# ML estimates for possibly hypothetical materials (not simulated directly)

FeNb$_2$Si$_2$ (Immm), (001) face; ML-RPBE; adsorption energy of CH3 by RPBE 0.29 eV
Al$_5$Ru$_6$As (Immm), (001) face; ML-BEEF-vdW, on RPBE's structures; adsorption energy of H by BEEF-vdW -0.45 eV
Ba$_8$Ge$_7$O$_{25}$ (I4/mcm), (101) face; ML-RPBE; adsorption energy of S by RPBE -0.56 eV
HfMn2 (P63/mmc), (0001) surface; ML-RPBE; adsorption energy of N by RPBE -1.94 eV
Au$_3$Pd$_2$ (Cmcm), (110) face; ML-RPBE; adsorption energy of OH by RPBE 1.10 eV
TiAu$_2$Te$_6$ (P$\bar{3}$m1), (01$\bar{1}$4) face; ML-RPBE; adsorption energy of OH by RPBE 0.28 eV
In$_3$Ni$_4$Mn (R$\bar{3}$m), (01$\bar{1}$5) face; ML-r2SCAN; adsorption energy of H by r2SCAN -0.61 eV
SiZrO$_4$ (P2$_1$), (001) face; ML-RPBE; adsorption energy of H by RPBE 1.06 eV
GaIn$_2$Nb (Pmn2$_1$), (010) face; an ML model of the study of adsorption in HSE06 (starting from r2SCAN's structures); adsorption energy of S by HSE06 -1.46 eV
Y$_2$Cu$_6$Rh$_7$ (Fd$\bar{3}$m), (211) face; an ML model of the study of adsorption in HSE06+D4 (starting from r2SCAN's structures); adsorption energy of H by HSE06+D4 -1.10 eV
La3YRu8P8 (P4/mmm), (112) surface; an ML model of the study of adsorption in HSE06+D4 (starting from r2SCAN's structures); adsorption energy of HCOO by HSE06+D4 -3.00 eV
Ac3Pb4 (Cmcm), (130) surface; ML-r2SCAN; adsorption energy of S by r2SCAN -2.72 eV
AlZn$_2$Fe$_6$ (C2/m), (11$\bar{2}$) face; ML-r2SCAN; adsorption energy of O by r2SCAN -1.06 eV
NbV2Si6 (C222), (111) surface; an ML model of the study of adsorption in HSE06 (starting from r2SCAN's structures); adsorption energy of H by HSE06 -0.29 eV
CaSnO3 (Pnma), (001) surface; an ML model of the study of adsorption in HSE06 (starting from r2SCAN's structures); adsorption energy of CO by HSE06 -0.76 eV
RhSb$_2$ (P$\bar{1}$), (100) face; ML-r2SCAN; adsorption energy of Cl by r2SCAN -0.63 eV
ordered Pd$_2$Sn$_{0.5}$Si$_{0.5}$ (Pmc2$_1$), (010) face; ML-RPBE; adsorption energy of O by RPBE 1.18 eV
RbSbSe$_2$ (P$\bar{1}$), (010) face; an ML model of the study of adsorption in HSE06+D4 (starting from r2SCAN+rVV10's structures); adsorption energy of CO by HSE06+D4 -0.21 eV
Zr4Ta3N6 (P42/mnm), (100) surface; an ML model of the study of adsorption in HSE06+D4 (starting from r2SCAN's structures); adsorption energy of S by HSE06+D4 -3.36 eV
InPtNiMg (F$\bar{4}$3m), (210) face; ML-RPBE; adsorption energy of CO by RPBE -1.26 eV
Rh$_7$Ni$_4$ (P$\bar{1}$), (101) face; an ML model of the study of adsorption in HSE06+D4 (starting from r2SCAN's structures); adsorption energy of S by HSE06+D4 -2.43 eV
SiNi2Zn (Fm-3m), (110) surface; ML-RPBE; adsorption energy of Cl by RPBE -0.76 eV
Hf$_3$ScS$_6$ (P6$_3$22), (10$\bar{1}$0) face; ML-RPBE; adsorption energy of O by RPBE -2.36 eV
GaP (P6$_3$mc), (10$\bar{1}$0) face; an ML model of the study of adsorption in HSE06+D4 (starting from r2SCAN's structures); adsorption energy of H by HSE06+D4 0.31 eV
Ga$_3$Fe$_2$Ca$_3$ (Cmcm), (010) face; ML-RPBE; adsorption energy of H by RPBE -0.35 eV
Zn$_3$Ir$_2$Li$_3$ (R3m), (11$\bar{2}$0) face; ML-RPBE; adsorption energy of Cl by RPBE -1.80 eV
V$_{13}$Ti$_3$ (Amm2), (100) face; ML-r2SCAN; adsorption energy of O by r2SCAN -3.21 eV
Pd$_2$Se$_3$ (R$\bar{3}$m), (0001) face; ML-r2SCAN; adsorption energy of OOH by r2SCAN 4.62 eV
SrMg2ZnSn (I4mm), (100) surface; ML-RPBE; adsorption energy of S by RPBE -2.13 eV
Pd$_7$Ag$_6$Co$_9$Sc$_6$ (C2/m), (111) face; ML-RPBE; adsorption energy of S by RPBE -2.22 eV
In$_3$CuAs$_2$Se$_2$ (P$\bar{4}$m2), (114) face; an ML model of the study of adsorption in HSE06+D4 (starting from r2SCAN's structures); adsorption energy of S by HSE06+D4 0.15 eV
Mg$_2$W (Immm), (110) face; ML-RPBE; adsorption energy of H by RPBE -0.53 eV